Surrogate-model predictions for materials that may not exist:

ML-HSE06 run on tetragonal BaZnZr2O6 (space group I4mm, #107) (remark: without LO-TO splitting) finished: ω_max(Γ) = 785 cm^-1
ML-r2SCAN+rVV10 run on orthorhombic Fr2Ni3Se4 (space group Fmmm, #69) (remark: without LO-TO splitting) finished: ω_max(Γ) = 287 cm^-1
ML-r²SCAN run on monoclinic Sc2ZnAg2GeS7 (space group C2, #5) (remark: without LO-TO splitting) finished: ω_max(Γ) = 395 cm^-1
ML-r2SCAN+U run on La4Mg2FeNiO12 (space group C2/m) (remark: without LO-TO splitting) finished: ω_max(Γ) = 701 cm^-1
ML-r²SCAN run on Fe3Ge2 (space group P-6m2) (remark: without LO-TO splitting) finished: ω_max(Γ) = 316 cm^-1
ML-r2SCAN+U run on SrCrO4 (space group Pnma) (remark: without LO-TO splitting) finished: ω_max(Γ) = 989 cm^-1
ML-r2SCAN+rVV10 run on triclinic Ni18H10Ca2ScO14 (space group P-1, #2) (remark: without LO-TO splitting) finished: ω_max(Γ) = 2101 cm^-1
ML-r²SCAN run on BiBeO(PO4) (space group P21) (remark: without LO-TO splitting) finished: ω_max(Γ) = 1138 cm^-1
ML-r2SCAN+U run on triclinic K3Hf2Ti9Ge4O27 (space group P1, #1) (remark: without LO-TO splitting) finished: ω_max(Γ) = 847 cm^-1
ML-r²SCAN run on rhombohedral Cs2BiInSe4 (space group R-3m, #166) (remark: without LO-TO splitting) finished: ω_max(Γ) = 189 cm^-1
ML-r2SCAN+U run on MnReAsO7 (space group P-3) (remark: without LO-TO splitting) finished: ω_max(Γ) = 959 cm^-1
ML-r2SCAN+rVV10 run on Tl5PS4F2 (space group Amm2) (remark: without LO-TO splitting) finished: ω_max(Γ) = 588 cm^-1